Estimates for ideal, clean interfaces

tetragonal SnO₂(100)/PbFCl-type LaSF(001) stack by surrogate r2SCAN+rVV10 → W_sep 0.5 J/m^2
P63/mmc Zr(10-11) on F-43m CdS(110) by surrogate r2SCAN+rVV10 (remark: this method failed a lab check: work of separation) → W_sep 2.6 J/m^2
cubic LaZn(100)/rhombohedral KLaTe₂(112̄0) stack by surrogate r2SCAN+rVV10 (remark: this method failed a lab check: work of separation) → W_sep 0.9 J/m^2
cubic Laves phase YPt₂(100)/hexagonal ZnO(112̄0) stack by surrogate r2SCAN+rVV10 (remark: this method failed a lab check: work of separation) → W_sep 2.6 J/m^2
cubic YB₆(111)/NaCl-type NdS(100) stack by surrogate r2SCAN+rVV10 → W_sep 1.2 J/m^2
α-Pt₂Si(100)/B1 KI(110) stack by surrogate r2SCAN+rVV10 (remark: this method failed a lab check: work of separation) → W_sep 0.6 J/m^2
α-Al(111)/rhombohedral Y₂C(0001) stack by surrogate r2SCAN+rVV10 → W_sep 2.4 J/m^2
cubic BeS(111)A/hexagonal WSe₂(0001) stack by surrogate r2SCAN+rVV10 → W_sep 0.5 J/m^2
tetragonal ZrSiS(001)/rhombohedral Sb₂Te₂Se(0001) stack by surrogate r2SCAN+rVV10 (remark: this method failed a lab check: work of separation) → W_sep 0.3 J/m^2
cubic Mo₃Si(100)/tetragonal BaTe₂(112) stack by surrogate r2SCAN+rVV10 (remark: this method failed a lab check: work of separation) → W_sep 2 J/m^2
R32 Ni3S2(10-11) on R-3m AgInO2(01-12) by surrogate r2SCAN+rVV10 (remark: this method failed a lab check: work of separation) → W_sep 1 J/m^2
trigonal Ti₂O(011̄1)/half-Heusler LiAlGe(110) stack by surrogate r2SCAN+rVV10 (remark: this method failed a lab check: work of separation) → W_sep 1.8 J/m^2